Neither calculated nor measured, every value below is a machine-learned model's estimate of what the named method would find. Some random noise has been added.

The entry for interstitial Ti in the first coordination shell of the S-on-Si substitution in silicon records the ML-predicted HSE06 binding energy (neutral pair relative to its separate neutral parts, positive if bound) as 0.9 eV.
In the case of an extra B atom between lattice sites and the Ti interstitial in adjacent positions in the Si (Fd-3m) lattice, the binding energy (drop in energy from two distant neutral defects to one neutral pair) from ML-predicted HSE06 is 2.25 eV.
The table lists the ML-predicted HSE06 pairing energy (isolated neutral defects minus neutral pair, positive if bound) for silicon containing substitutional vanadium on the Si site and the Ni-on-Si substitution as nearest neighbours as about 1.8 eV.
For the neutral complex binding energy of the H_Ge substitutional defect and a single Au interstitial on neighbouring sites in germanium, ML-predicted HSE06 yields 3.0 eV.
For the defect-pair binding energy of the 1NN complex of Cl at an interstitial site with one Na atom in place of a host Si atom in Si (remark: all defects neutral), ML-predicted HSE06 yields 2.8 eV.
Within the ML-predicted HSE06 approximation, the incremental interstitial binding energy for a single Zr interstitial held at a complex of one vacancy and four Al on adjoining lattice sites in germanium (remark: all defects neutral) takes the value 1.5 eV.
If ML-predicted HSE06 is used for a pair of adjacent defects in Ge comprising a single Ru interstitial and Mn at a site normally held by Ge (remark: all defects neutral), the resulting defect-defect binding energy is 1.8 eV.
As for the Ti interstitial attached to the vacancy-centred Al3V cluster in germanium, the capture energy (drop in energy on adding one neutral interstitial to the neutral cluster) with ML-predicted HSE06 comes out at 2.90 eV.
Turning to silicon with a single B atom replacing Si sitting right next to the Ti_i defect, the ML-predicted HSE06 neutral-state binding energy amounts to 2.1 eV.
The defect binding energy (pair and separate parts all uncharged, positive means bound) obtained with ML-predicted HSE06 for Nb substituting for Si directly beside the In_Ge substitutional defect in SiGe (F-43m) is about 0.8 eV.
Method: ML-predicted HSE06; property: trapping energy (energy released when the neutral cluster binds one more neutral interstitial); structure: interstitial Mn held at the vacancy-dopant cluster N4V in silicon; value: 0.6 eV.
The ML-predicted HSE06 number for the binding energy (energy released when two neutral defects form a neutral pair) of a single Y atom replacing Si next to Al at a site normally held by Si in Si (Fd-3m) is 1.3 eV.
The ML-predicted HSE06 functional places the total binding energy for the Ge2In2V cluster in silicon (remark: all defects neutral) at about 4.62 eV.
Within the ML-predicted HSE06 approximation, the binding energy (drop in energy from two distant neutral defects to one neutral pair) for a single O interstitial as a nearest neighbour of one vanadium atom in an interstitial position in SiGe (F-43m) takes the value about 0.9 eV.
The binding energy (neutral pair relative to its separate neutral parts, positive if bound) that ML-predicted HSE06 assigns to the 1NN complex of substitutional Ta on the Si site with the Nb interstitial in SiGe, ordered as zinc blende (the real alloy is random) is about 1.7 eV.
The ML-predicted HSE06 number for the neutral-pair binding energy (positive when the pair is more stable than its separate neutral parts) of Ca substituting for Ge in the first coordination shell of substitutional H in Ge (Fd-3m) is 2.6 eV.
